lanthanum lutetium oxide (La7LuO12) (space group P21/c, monoclinic)
functional: ML-r2SCAN and HSE06
electronic permittivity: 3.9

Mg0.25Zn0.75S–In0.25Al0.3125Ga0.4375As heterointerface, coherently strained to (001)-oriented GaAs
functional: ML-HSE06 with spin–orbit coupling
remark: this method failed a lab check
hole barrier from the first layer into the second: -1.6 eV